However they are worded, all statements below give machine-learned estimates of the named method's results, not calculations or measurements. Some random noise has been added.

Turning to an interstitial Pt atom at the amorphous La2O3/Si(001) interface (remark: an idealized interface; a learned potential made the glass), the ML-predicted r2SCAN dopant segregation energy (best interface site relative to the semiconductor interior, negative if the interface is preferred) amounts to -0.5 eV.
For Cu(111) bonded to baddeleyite-type ZrO2(-111) with a sheet density of 1.1e15 B atoms per cm² in between (remark: this method failed a lab check: a work of adhesion's change between two substrates), the impurity-modified work of separation expected from ML-predicted r2SCAN+rVV10 is 1.3 J/m2.
Based on ML-predicted HSE06, the binding energy for the 1NN complex of the Na_i defect with substitutional Ru on the Ge site in germanium (remark: all defects neutral) is estimated at 1.09 eV.
The ML-predicted r2SCAN value of the bulk-to-interface transfer energy (dopant energy at the best interface site minus that in the semiconductor) for C at a site normally held by Si at the interface between LaCu2 and Si(001) (remark: an idealized interface) is -1.1 eV.
Based on ML-predicted HSE06, the neutral-pair binding energy for silicon with substitutional Y sitting right next to a substitutional Cd atom is estimated at about 1.7 eV.
Property: pair binding energy; system: a vacancy left by a missing Ca atom as a nearest neighbour of an interstitial Au atom in fluorite CaF2 (remark: all defects neutral); ML-predicted HSE06 value: 5.63 eV.
With the ML-predicted HSE06 functional, the binding energy (cost of moving the two defects far apart, all species neutral) for the nearest-neighbour configuration of Se substituting for N and a single P atom replacing N in Si3N4 works out to 1.19 eV.
The entry for the amorphous Al2Ti2O7/Si(001) interface with interstitial Sc (remark: an idealized interface; a learned potential made the glass) records the ML-predicted r2SCAN segregation energy as about -2.94 eV.
Estimated pair dissociation energy (energy needed to split the neutral pair into isolated neutral defects) for Se occupying one N site next to one Br atom in place of a host N atom in Si3N4 (ML-predicted HSE06): 0.34 eV.
The ML-predicted HSE06 number for the neutral-interstitial binding energy of the Co_i defect held at a vacancy with four Sn on neighbouring lattice sites in germanium is 1.8 eV.
According to ML-predicted HSE06, the defect-pair binding energy (all species neutral, positive for attraction) for a single Na atom replacing Si and Ru occupying one Si site in adjacent positions in the orthorhombic Si2N2O lattice equals 3.3 eV.
For Ga on Si(001) with the N interstitial at the interface (remark: an idealized interface), ML-predicted r2SCAN gives the segregation energy (dopant energy at the best interface site minus that inside the semiconductor) as -1.3 eV.
Checked the ML-predicted r2SCAN+rVV10 interfacial work of separation (both surfaces relaxed, impurity retained by the one that binds it more strongly) for TiAl(101) deposited over 9.0 Ti atoms per square nanometre on YF3(010) (β-YF3 structure) (remark: this method failed a lab check: a work of adhesion's change between two substrates) and got about 1.0 J/m2.
Here the relaxed interfacial work of separation for Pd(001) on MoO2(-101) (tugarinovite structure) with Cr at 0.90 monolayer coverage where the two meet (remark: this method has passed no lab check, and failed one on pairs that react) is given by ML-predicted r2SCAN+rVV10 as 3.2 J/m2.
The value we adopt for the ML-predicted r2SCAN+rVV10 interfacial work of separation (both surfaces relaxed, impurity retained by the one that binds it more strongly) of Mo-ended CuAl2-type Mo2B(001) covered first with an amount of N equivalent to 0.30 ML and then with Sn(100) (remark: this method has passed no lab check, and failed one on pairs that react) is about 2.23 J/m2.
ML-predicted HSE06 predicts the pair dissociation energy (energy needed to split the neutral pair into isolated neutral defects) for the first-neighbour pair formed by substitutional P on the Se site and S occupying one Se site in monolayer WSe2 to be about 0.4 eV.
For the total cluster binding energy of a cluster of two As and two S substituted next to a vacancy in Ge (Fd-3m) (remark: all defects neutral), ML-predicted HSE06 yields about 7.5 eV.
